monoclinic BaLuAlTiO6 in Cm; ML-r²SCAN; mean atomic volume: 11.8 Å³/atom
tetragonal SrLaTi4Zn4Cu18 in I4/mcm; ML-r²SCAN; elastic stiffness constant C33: 191 GPa
monoclinic RbCdVSe4 in P21/m; ML-r²SCAN+SOC; VB spin splitting: 0.00 meV
monoclinic Sn6SbAs3Ge2 in C2/m; ML-r²SCAN+rVV10; interband part of Im ε(ω) at a photon energy of 0.75 eV: 35.9
orthorhombic Er2Zr4Al4Ni2Au3 in Immm; ML-r²SCAN; elastic stiffness constant C44: 56.7 GPa
Sr3SnCoO6 in R-3c; ML-r²SCAN+U; Pugh's ratio B/G: 1.88
orthorhombic Ca3SeS2 in Fdd2; ML-r²SCAN+rVV10 and r²SCAN; total infrared intensity: 2422 km/mol
trigonal HfTiCPt2 in P3m1; ML-r²SCAN+rVV10; R(550 nm): 49.4 %
triclinic C6H6P2O5 in P-1; ML-r²SCAN+rVV10 shifted to the HSE06 gap; ideal PCE at 0.5 μm absorber thickness (direct transitions only): 0.0 %
triclinic IrC2Se2O6F6 in P-1; ML-r²SCAN+rVV10; elastic stiffness constant C13: 13 GPa
tetragonal MnNiSi4 in P4/mmm; ML-r²SCAN; ρλ along the most favorable axis: 16.6 ×10⁻¹⁶ Ω m²
orthorhombic Ta2W3Mo in Cmmm; ML-r²SCAN; T_vis of a 10 nm film: 21.4 %